Output of a DFT surrogate for real and hypothetical materials (not calculations).

glassy Hf0.47Al0.44La0.09Ox
functional: ML-r²SCAN+rVV10
remark: a learned potential made the glass
volumetric mass density: 6.85 g cm⁻³